These calculated values have been blurred a little, so none is exact

Calculations on a Sn substitutional on Hf in monoclinic HfO2 with approximate HSE yield a (2−/0) defect level above the top of the valence band of 4.52 eV. Calculations on a Ge substitutional on Si paired with a Ge substitutional on Si in β-Si3N4 (P63/m) with approximate HSE (remark: Ge_Si–Ge_Si(-4) has rearranged away from the named sites; Ge_Si–Ge_Si(-4) may not be converged; some electrons of Ge_Si–Ge_Si(-4) may be the host's own) yield a (4−/2−) defect level above the top of the valence band of 5.71 eV. With approximate HSE, we obtain for a Sc substitutional on Al paired with an O substitutional on N in AlN a (0/+) defect level above the top of the valence band of 5.23 eV. With approximate HSE, we obtain for Zn on a lattice site paired with Zn on a lattice site in Si a (2−/−) defect level above the top of the valence band of -0.02 eV. With approximate HSE, we obtain for a Fe substitutional on Ga paired with a F substitutional on O in β-Ga2O3 a (0/+) defect level above the top of the valence band of 3.01 eV. Calculations on Ca on Al's site next to Zr on Al's site in alpha-Al2O3 (R-3c) with approximate HSE yield a (+/2+) defect level above the top of the valence band of 0.02 eV. With approximate HSE, we obtain for a Sn substitutional on In paired with a N substitutional on O in InGaZnO4 (P2/m) (long-range-ordered alloy) (remark: N_O–Sn_In(+5) may not be converged) a (+/5+) defect level above the top of the valence band of 0.81 eV. With approximate HSE, we obtain for a vacant Ga site paired with a Zn substitutional on Ga in GaP (remark: Zn_Ga–v_Ga can rearrange into a lower defect) a (4−/3−) defect level above the top of the valence band of 2.23 eV. With approximate HSE, we obtain for H at an interstitial site paired with a vacant O site in monoclinic ZrO2 (P21/c) (remark: the atom fills the vacancy) a (−/0) defect level above the top of the valence band of 5.15 eV. Calculations on O on the N site paired with N on the O site in sinoite (Si2N2O) with approximate HSE yield a (0/+) defect level above the top of the valence band of 1.2 eV. With approximate HSE, we obtain for Ge on La's site next to a vacancy of La in hexagonal La2O3 (P-3m1) (remark: the host may rearrange around Ge_La–v_La(+1); the host may rearrange around Ge_La–v_La(0); Ge_La–v_La can rearrange into a lower defect) a (0/+) defect level above the top of the valence band of 1.66 eV. With approximate HSE, we obtain for a N substitutional on O paired with an Al substitutional on Sn in rutile SnO2 (remark: Al_Sn–N_O(+3) has rearranged away from the named sites) a (3+/4+) defect level above the top of the valence band of 0.86 eV. Calculations on a W substitutional on Hf paired with a Ga substitutional on Hf in HfZrO4 (Pc) (long-range-ordered alloy) with approximate HSE (remark: a level of Ga_Hf–W_Hf may be missing) yield a (−/0) defect level above the top of the valence band of 3.82 eV. With approximate HSE, we obtain for a S substitutional on O paired with a Mg substitutional on Si in α-quartz SiO2 (P3221) a (2−/−) defect level above the top of the valence band of 4.56 eV.